Estimates for ideal, clean interfaces

1. ZrMo₂(111)/Ca(111) junction: ML-estimated r2SCAN+rVV10 interfacial work of separation 2.4 J m-2
2. TiSi₂(010) [Cmcm]/ZrIr₃(100) junction: ML-estimated r2SCAN+rVV10 interfacial work of separation 5.5 J m-2
3. ThOTe(001)/SiSe₂(110) junction: ML-estimated r2SCAN+rVV10 interfacial work of separation 0.2 J m-2
4. BaNb₇O₉(001)/tetragonal PbTiO₃(210) junction: ML-estimated r2SCAN+rVV10 (remark: this method failed a lab check: work of separation) interfacial work of separation 1.6 J m-2
5. CaS(100)/Cu₂WS₄(001) junction: ML-estimated r2SCAN+rVV10 interfacial work of separation 0.3 J m-2
6. HfRu(110)/MgB₂(101̄1) junction: ML-estimated r2SCAN+rVV10 interfacial work of separation 3.8 J m-2
7. HfMo₂(111)/hexagonal GaN(101̄0) junction: ML-estimated r2SCAN+rVV10 (remark: this method failed a lab check: work of separation) interfacial work of separation 3.4 J m-2
8. I4/mmm Sr2TiO4(001) on P21/c NdSe2(100): ML-estimated r2SCAN+rVV10 interfacial work of separation 0.6 J m-2
9. Ti₃AlN(110)/Tb(101̄0) junction: ML-estimated r2SCAN+rVV10 interfacial work of separation 3.1 J m-2
10. KHoS₂(101̄4)/BaBiO₃(111) junction: ML-estimated r2SCAN+rVV10 interfacial work of separation 1 J m-2
11. Ni₃P(110)/V₃B₄(001) junction: ML-estimated r2SCAN+rVV10 interfacial work of separation 5 J m-2
12. SrHg(100)/CdO(100) junction: ML-estimated r2SCAN+rVV10 (remark: this method failed a lab check: work of separation) interfacial work of separation 1.4 J m-2
13. cubic LaAlO₃(110)/GdAlO₃(100) junction: ML-estimated r2SCAN+rVV10 interfacial work of separation 3.7 J m-2
14. Sc(0001)–Al-terminated V₂AlC(0001) (211 MAX structure) interface: ML-estimated r2SCAN+rVV10 (remark: this method has passed no lab check, and failed one on pairs that react) interfacial work of separation 3.2 J m-2
15. TaSe₃(001)/K₂PtCl₆(110) junction: ML-estimated r2SCAN+rVV10 (remark: this method failed a lab check: work of separation) interfacial work of separation 0.2 J m-2
16. Na(110)–W-terminated W₂B(001) (CuAl2 structure) interface: ML-estimated r2SCAN+rVV10 (remark: this method has passed no lab check, and failed one on pairs that react) interfacial work of separation 1.6 J m-2